Crystal	Space group	System	Method	Remark	Result
PbSn9O20	C2/m, monoclinic	-	an ML model of an optimally tuned hybrid with spin-orbit coupling	-	predicted energy gap 3.10 eV
a-Si31Y2.5Al2.1O55.4N9	-	-	ML-r2SCAN	a learned potential made the glass	predicted energy gap including band tails 3.96 eV
cubic BaSnO3(100)/rhombohedral B6As(0001) heterostructure, lattice match 2	-	-	ML-r2SCAN+rVV10 with HSE06 band edges	-	E_v(BaSnO3) - E_v(B6As) -1.46 eV
SrCaMg3O5	P-1	-	ML-r2SCAN	-	heat of formation -2.91 eV/atom
K6Zr3CdO13	P6_3mc, hexagonal	-	ML-r2SCAN+U	-	compression modulus 66 GPa
Zn13Si3	Im-3m, cubic	-	ML-r2SCAN	-	predicted energy gap 0.00 eV
junction between KTaxNb1−xO3 (x = 0.25) and KxNa1−xTaO3 (x = 0.5), strained to LaScO3 (001)	-	-	an ML model of a dielectric-dependent hybrid + SOC	this method failed a lab check	E_v(KTa0.25Nb0.75O3) - E_v(K0.5Na0.5TaO3) 0.17 eV
YPd5Al	P4/mmm, tetragonal	(0 0 1) facet	ML-PBEsol	-	specific surface energy 1.71 J m-2
ThRhAsO	P4/nmm, tetragonal	-	ML-r2SCAN	-	plasma frequency ω_p 2.55 eV
β-Ga2O3/β-Al1.5In0.5O3 on β-Al1.25In0.25Ga0.5O3(010)	-	-	an ML model of a dielectric-dependent hybrid + SOC	this method failed a lab check	E_v(β-Ga2O3) - E_v(β-Al1.5In0.5O3) 0.22 eV
Pd alloyed with C (T = 650 K)	-	-	ML-r2SCAN	-	grain-boundary segregation free energy ΔG_seg -0.24 eV
Ra3CaNb2O9	P-3m1, trigonal	(01-12) facet, from the bulk band edges	ML-HSE06	-	ionization energy 6.09 eV
In0.8125Ga0.1875As/In0.6875Al0.3125P on GaSb(001)	-	-	ML-HSE06 + SOC	this method failed a lab check	E_c(In0.6875Al0.3125P) - E_c(In0.8125Ga0.1875As) 0.81 eV
amorphous gallium-selenium-sulfur (12 at.% Ga, 24 at.% Se and 64 at.% S)	-	-	ML-HSE06	a learned potential made the glass	predicted band gap (tail states excluded) 2.25 eV
Ni(111)–monolayer WSi2N4 interface	-	-	ML-r2SCAN+rVV10	-	energy per unit area to separate the interface into unrelaxed slabs 0.51 J m-2
Pd2Pt8Ge	C2/m, monoclinic	-	ML-r2SCAN	-	compression modulus 238 GPa
Sr4Cr2BPWO13	Cmmm, orthorhombic	-	ML-HSE06	-	predicted energy gap 2.38 eV
Ca2Sc2O5	Cmcm, orthorhombic	(1 7 0) facet	ML-PBEsol	-	specific surface energy 1.12 J m-2
Y2MoTiO8	I-4	-	ML-r2SCAN	without LO-TO splitting	ω_max(Γ) 854 cm-1
NaLaGa4S8	Fddd, orthorhombic	P dopant on a S site (P_S)	ML-HSE06	further charges may be stable	(0/−) acceptor level above the valence band 1.30 eV
Ba2Ga5Si3Te12Rh4	P-4m2, tetragonal	(1 0 0) facet	ML-r2SCAN	-	specific surface energy 0.47 J m-2
Sr2H3(OH)	P2_1/m, monoclinic	(1 0 0) facet	ML-r2SCAN+rVV10	-	ionization energy 4.84 eV
Zn0.25Cd0.75Te/MgTe on CdTe(001)	-	-	ML-HSE06 + SOC	this method failed a lab check	E_v(Zn0.25Cd0.75Te) - E_v(MgTe) 0.72 eV
CaZn2F6	Pnma, orthorhombic	(3 0 1) facet	ML-r2SCAN	-	ionization energy 7.74 eV